Estimates, from a fitted model

Among its properties, As2CS2O2F2 (P2/c) has an ML-estimated index of refraction of 1.92.
Here we consider Ba3Fe2Si3O12, which has an ML-estimated refraction index of 1.8.
ML-estimated refractive index (Ti2NaNiF11): 1.55